Estimates, from a fitted model

Columns: ML-estimated transverse sound velocity [km/s]; ML-estimated thermal conductivity [W/(cm K)]
Hf2Co | 1.61 0.090
Ca₃Al₂Si₃Se₁₂ | 2.31 0.0108
Fe₂Mo₄O₁₅ | 2.59 0.0296
ordered Mg₀.₅Zn₀.₅GeP₂ | 3.39 0.157
Mn₃N | 3.61 0.123
Ba₀.₄₂Ni₄Sb₁₀.₃₈Sn₁.₆₂ | 2.40 0.121
ClF₅ | 1.47 0.0109
Ni₂Au₅ | 1.50 0.90
Cs₃GaSb₂ | 1.22 0.0065
Be₀.₄Zn₀.₆O | 3.74 0.161
NiTm2O4 (Pnma) | 3.02 0.0311
CaZrIn2TcO8 | 3.40 0.0169
Ba₀.₉₂Ni₄Bi₄.₅₉Sn₇.₄₁ | 1.94 0.116
Sr₀.₃₂Ba₀.₆₈Sn₅ | 1.52 0.075
InGeS₃ | 2.10 0.0189
C6Hf5Mo | 3.98 0.179